# Predictions of a model fitted to DFT

Formula  Functional  Remark  Electron barrier from the first layer into the second [eV]
KxAg1−xTaO3 (x = 0.5)–SrSnO3 heterointerface, (001) orientation, at the in-plane lattice constant of YScO3  an ML model of a dielectric-dependent hybrid + SOC  this method failed a lab check  0.22
β-Al0.25In0.5Ga1.25O3–β-(AlxGa1−x)2O3 (x = 0.125) heterointerface, (001) orientation, at the in-plane lattice constant of β-Ga2O3  an ML model of a dielectric-dependent hybrid + SOC  this method failed a lab check  0.39
BaxPb1−xTiO3 (x = 0.5)–LaAlxSc1−xO3 (x = 0.25) heterointerface, (001) orientation, at the in-plane lattice constant of CaHfO3  an ML model of a dielectric-dependent hybrid + SOC  this method failed a lab check  2.93
LaxY1−xScO3 (x = 0.5)–KTaxSb1−xO3 (x = 0.75) heterointerface, (001) orientation, at the in-plane lattice constant of SrTiO3  an ML model of a dielectric-dependent hybrid + SOC  this method failed a lab check  -2.58
AgNbO3–BaxSr1−xHfO3 (x = 0.5) heterointerface, (001) orientation, at the in-plane lattice constant of La0.5Bi0.5Al0.5Sc0.5O3  an ML model of a dielectric-dependent hybrid + SOC  this method failed a lab check  2.60
Ca0.5Pb0.5SnO3/KTaO3 on SrTiO3(001)  an ML model of a dielectric-dependent hybrid + SOC  this method failed a lab check  -0.67
KTaO3–NaTaO3 heterointerface, (001) orientation, at the in-plane lattice constant of LaScO3  an ML model of a dielectric-dependent hybrid + SOC  this method failed a lab check  0.27
KTaxSb1−xO3 (x = 0.75)–CaZrO3 heterointerface, (001) orientation, at the in-plane lattice constant of LaAl0.5Sc0.5O3  an ML model of a dielectric-dependent hybrid + SOC  this method failed a lab check  2.06
KxAg1−xNbO3 (x = 0.5)–SrZrO3 heterointerface, (001) orientation, at the in-plane lattice constant of LaSc0.25In0.75O3  an ML model of a dielectric-dependent hybrid + SOC  this method failed a lab check  2.45
β-(AlxGa1−x)2O3 (x = 0.625)–β-(AlxGa1−x)2O3 (x = 0.375) heterointerface, (−201) orientation, at the in-plane lattice constant of β-Al0.5Ga1.5O3  an ML model of a dielectric-dependent hybrid + SOC  this method failed a lab check  -0.47
LaInO3–Ba0.5Pb0.5Zr0.5Sn0.5O3 heterointerface, (001) orientation, at the in-plane lattice constant of SrTiO3  an ML model of a dielectric-dependent hybrid + SOC  this method failed a lab check  -0.70
LaxBi1−xLuO3 (x = 0.5)–LaScO3 heterointerface, (001) orientation, at the in-plane lattice constant of BiGaO3  an ML model of a dielectric-dependent hybrid + SOC  this method failed a lab check  1.38